Q: What does ML-DFT (r2SCAN) give for Pt$_2$As (116) (I4/mmm, tetragonal)?
A: The surface energy is 0.8 J/m².

Q: What does ML-hybrid DFT (HSE06) give for MgScGaS$_4$ (Pnma, orthorhombic)?
A: The estimated E$_g$ is 2.9 eV.

Q: What does an ML model of the study of adsorption in HSE06+D4 (starting from r2SCAN+rVV10's structures) give for the (110) surface of MnSnAs2 (I-42d)?
A: The energy change on sulfur adsorption using the HSE06 hybrid functional with Grimme's D4 dispersion is -0.3 eV.

Task: estimate the ML model of a dielectric-dependent hybrid + spin-orbit coupling result for a β-In$_{0.5}$Ga$_{1.5}$O$_3$/β-Ga$_2$O$_3$ heterostructure, (010) orientation, at the in-plane lattice constant of β-AlIn$_{0.5}$Ga$_{0.5}$O$_3$ (remark: this method failed a lab check).
Answer: VBO (β-In$_{0.5}$Ga$_{1.5}$O$_3$ relative to β-Ga$_2$O$_3$) 0.0 eV

Q: What does ML-r2SCAN+rVV10 with HSE06 band edges give for a film of trirutile-type Bi$_2$MgO$_6$(100) on scheelite HfGeO$_4$(001)?
A: The VBO (Bi$_2$MgO$_6$ relative to HfGeO$_4$) is 0.0 eV.

Task: estimate the ML-DFT (r2SCAN) result for the (100) surface of Ca2Nb2O7 (P-1).
Answer: ionization potential (IP) 6.9 eV

Q: What does ML-DFT (r2SCAN) give for Ta$_5$Sb$_4$ (301) (I4/mmm, tetragonal)?
A: The vacuum work function is 4.3 eV.

Q: What does ML-DFT (r2SCAN) give for (Ta$_2$O$_5$)$_{0.471}$(SiO$_2$)$_{0.338}$(ZrO$_2$)$_{0.191}$ glass (remark: a learned potential made the glass)?
A: The static dielectric constant is 14.

Q: What does ML-DFT (r2SCAN) give for RbTlSr$_2$TiNb$_2$O$_{10}$ (Cc, monoclinic) (remark: without LO-TO splitting)?
A: The maximum zone-center phonon frequency (no LO-TO splitting) is 880 cm^-1.

Task: estimate the ML-DFT (r2SCAN) result for the Os_Ni + Ni_Os antisite pair in OsNi$_3$ (P-6m2, hexagonal) (charge: 0).
Answer: total energy change on exchanging the positions of two nearby atoms 0.0 eV

Task: estimate the ML-DFT (r2SCAN) result for monoclinic Li2LaGaS4 (P2/c).
Answer: ε(0) 17

Task: estimate the ML-r2SCAN+rVV10 with HSE06 band edges result for 1L α-In$_2$Se$_3$ (octahedral In down) on an Os(0001) electrode (remark: this method failed a lab check).
Answer: n-type Schottky barrier -0.2 eV